Estimated by a model fitted to DFT

Within estimated HSE06, a Mg atom occupying a Ti lattice site adjacent to F at an interstitial site (Mg<sub>Ti</sub>–F<sub>i</sub>) in anatase TiO<sub>2</sub> (remark: shallow levels aren't counted) is found to have a charge-state transition level (0/1−) referenced to the VBM of 1.12 eV. Zn on Ga's site next to interstitial O in beta-Ga2O3 (C2/m) was studied in ML-HSE06 (remark: shallow levels aren't counted), where its charge-state transition level (1+/0) referenced to the VBM equals 0.8 eV. C on O's site next to interstitial O in cubic Y2O3 (Ia-3) was studied in surrogate HSE06 (remark: shallow levels aren't counted), where its charge-state transition level (4+/2+) referenced to the VBM equals 2.19 eV. A Na atom occupying a Mg lattice site adjacent to a Ni atom occupying a Mg lattice site (Na<sub>Mg</sub>–Ni<sub>Mg</sub>) in rock-salt MgO was studied in ML-HSE06 (remark: shallow levels aren't counted), where its charge-state transition level (1+/0) referenced to the VBM equals 0.77 eV. Within ML-estimated HSE06, B on N's site next to interstitial Na in h-BN (P63/mmc) (remark: shallow levels aren't counted) is found to have a charge-state transition level (1+/0) referenced to the VBM of 1.98 eV. A C atom occupying an O lattice site adjacent to Li at an interstitial site (C<sub>O</sub>–Li<sub>i</sub>) in theta-Al<sub>2</sub>O<sub>3</sub> (C2/m) was studied in ML-HSE06 (remark: shallow levels aren't counted), where its charge-state transition level (5+/4+) referenced to the VBM equals 0.82 eV. A Mg atom occupying a Si lattice site adjacent to a Ti atom occupying a Si lattice site (Mg<sub>Si</sub>–Ti<sub>Si</sub>) in Si<sub>2</sub>N<sub>2</sub>O (Cmc2<sub>1</sub>) was studied in ML-HSE06, where its pairing energy ((Mg<sub>Si</sub>–Ti<sub>Si</sub>)′′′ formed from Mg<sub>Si</sub>′′ + Ti<sub>Si</sub>′, energy released on pairing) equals -1.32 eV. Within ML-r²SCAN, V<sub>Si</sub>-mediated Zr<sub>Si</sub> diffusion in 3C-SiC (q = +4) is found to have a migration barrier of 5.06 eV. Within ML-estimated HSE06, C on O's site next to interstitial Na in Cu2O (Pn-3m) is found to have a pairing energy ((C<sub>O</sub>–Na<sub>i</sub>)′ formed from C<sub>O</sub>′′ + Na<sub>i</sub><sup>•</sup>, energy released on pairing) of 1.39 eV. Within ML-estimated HSE06, I on Ge's site next to Pt on Ge's site in diamond-cubic Ge (Fd-3m) is found to have a pairing energy ((I<sub>Ge</sub>–Pt<sub>Ge</sub>)<sup>×</sup> formed from I<sub>Ge</sub><sup>•</sup> + Pt<sub>Ge</sub>′, energy released on pairing) of 1.56 eV. A Sn atom occupying a Zn lattice site adjacent to Be at an interstitial site (Sn<sub>Zn</sub>–Be<sub>i</sub>) in wurtzite ZnO (P6<sub>3</sub>mc) was studied in ML-predicted HSE06, where its pairing energy (E<sub>F</sub> at midgap, energy released on pairing) equals -1.81 eV. A Li atom occupying an In lattice site adjacent to a Se atom occupying an O lattice site (Li<sub>In</sub>–Se<sub>O</sub>) in InGaZnO<sub>4</sub> (P2/m) (chemically ordered alloy) was studied in ML-estimated HSE06, where its pairing energy (E<sub>F</sub> at the VBM, energy released on pairing) equals 4.01 eV. Within ML-predicted HSE06, a F atom occupying a Se lattice site adjacent to a Sc atom occupying a W lattice site (F<sub>Se</sub>–Sc<sub>W</sub>) in 2H-WSe<sub>2</sub> is found to have a pairing energy ((F<sub>Se</sub>–Sc<sub>W</sub>)′ formed from F<sub>Se</sub><sup>•</sup> + Sc<sub>W</sub>′′, energy released on pairing) of 1.98 eV. Within estimated HSE06, an Y atom occupying a Ga lattice site adjacent to a Ga vacancy (Y<sub>Ga</sub>–V<sub>Ga</sub>) in wurtzite GaN is found to have a pairing energy ((Y<sub>Ga</sub>–V<sub>Ga</sub>)<sup>•</sup> formed from Y<sub>Ga</sub><sup>×</sup> + V<sub>Ga</sub><sup>•</sup>, energy released on pairing) of 0.46 eV. Within ML-predicted HSE06, Fe on Hf's site next to Ti on Hf's site in HfSiO4 (I41/amd) (remark: shallow levels aren't counted) is found to have a charge-state transition level (1−/2−) referenced to the VBM of 4.02 eV. Within estimated r²SCAN, diffusion of interstitial Be in rhombohedral LaAlO<sub>3</sub> (q = +2) is found to have a migration barrier of 1.39 eV. Within estimated HSE06, a S atom occupying an O lattice site adjacent to Cr at an interstitial site (S<sub>O</sub>–Cr<sub>i</sub>) in monoclinic ZrO<sub>2</sub> (remark: shallow levels aren't counted) is found to have a charge-state transition level (0/1−) under the CBM of 0.45 eV. Within surrogate HSE06, N on O's site next to interstitial Na in HfO2 (Pca21) is found to have a pairing energy (E<sub>F</sub> at midgap, energy released on pairing) of 0.32 eV. Within estimated HSE06, a substitutional O dopant adjacent to N at an interstitial site (O<sub>C</sub>–N<sub>i</sub>) in C (Fd-3m) is found to have a pairing energy (E<sub>F</sub> at the CBM, energy released on pairing) of 2.52 eV. Within ML-estimated HSE06, a Sr atom occupying a Zr lattice site adjacent to a Zr interstitial (Sr<sub>Zr</sub>–Zr<sub>i</sub>) in zircon (ZrSiO<sub>4</sub>) is found to have a pairing energy ((Sr<sub>Zr</sub>–Zr<sub>i</sub>)<sup>•</sup> formed from Sr<sub>Zr</sub>′′ + Zr<sub>i</sub><sup>•••</sup>, energy released on pairing) of 2.98 eV. Diffusion of interstitial Ga in zinc-blende ZnSe (q = +3) was studied in estimated r²SCAN, where its migration barrier equals 1.27 eV. A substitutional Pd dopant adjacent to N at an interstitial site (Pd<sub>Si</sub>–N<sub>i</sub>) in c-Si was studied in surrogate HSE06, where its pairing energy ((Pd<sub>Si</sub>–N<sub>i</sub>)<sup>•</sup> formed from Pd<sub>Si</sub><sup>×</sup> + N<sub>i</sub><sup>•</sup>, energy released on pairing) equals 1.28 eV. Fe on Ti's site next to interstitial Cu in tetragonal SrTiO3 (I4/mcm) was studied in estimated HSE06, where its pairing energy ((Fe<sub>Ti</sub>–Cu<sub>i</sub>)<sup>••••</sup> formed from Fe<sub>Ti</sub><sup>•</sup> + Cu<sub>i</sub><sup>•••</sup>, energy released on pairing) equals 0.12 eV. An Al atom occupying a Ge lattice site adjacent to a La atom occupying a Ge lattice site (Al<sub>Ge</sub>–La<sub>Ge</sub>) in tetragonal GeO<sub>2</sub> was studied in surrogate HSE06, where its pairing energy ((Al<sub>Ge</sub>–La<sub>Ge</sub>)<sup>•</sup> formed from Al<sub>Ge</sub><sup>×</sup> + La<sub>Ge</sub><sup>•</sup>, energy released on pairing) equals 1.11 eV.